Formula, Symmetry, Method, ρλ along the worst axis [×10⁻¹⁶ Ω m²]
Hf2GeTaCo8, R3m, ML-r2SCAN, 22
La3In5SiNiPd2, R3m, ML-r2SCAN, 32
Y2Ti2N3, C2/m, ML-r2SCAN, 39
Ir9Te2S3, P21/m, ML-r2SCAN, 90
Ti2FeHg2, I4/mmm, ML-r2SCAN, 35
Sr3Co4Ge4, Immm, ML-r2SCAN, 73
Zn2NiAg4Au4, Cmcm, ML-r2SCAN, 15
MnFe2AuN, P4/mmm, ML-r2SCAN, 21
Ce3TiP5, P63/mcm, ML-r2SCAN+rVV10, 51
MnNi4Cu, P21/m, ML-r2SCAN, 12
MnRhAs2, Pmc21, ML-r2SCAN, 35
GaCaPb10, Pmmm, ML-r2SCAN, 19
Zr4ZnAs, P4/mcc, ML-r2SCAN, 20
Sr3Au4In7, C2/m, ML-r2SCAN, 31
La2Pt3AgAl4, P-4m2, ML-r2SCAN, 33
Ni5B3, I4/mcm, ML-r2SCAN, 16